These calculated values have been blurred a little, so none is exact

approximate HSE06 gives substitutional Al on the Hf sublattice paired with a N_O substitution in HfO2 [Pca21] (remark: Al_Hf–N_O(+4) has rearranged away from the named sites; the host may rearrange around N_O(+5); N_O(+5) may not be converged) a binding energy (positive if they attract) (Al_Hf(-1) + N_O(+5) → Al_Hf–N_O(+4)) of 3.31 eV.